* In$_3$YNa$_4$As$_4$ in Immm: ML-r²SCAN+rVV10 free-carrier plasma frequency 2.41 eV
* Al$_9$Pt$_2$Ca in I4$_1$/amd: ML-r2SCAN free-carrier plasma frequency 3.22 eV
* Zn$_2$Sr in P$\bar{3}$m1: ML-r2SCAN free-carrier plasma frequency 4.90 eV
* La8ZrGa2 in C2/m: ML-r2SCAN free-carrier plasma frequency 2.22 eV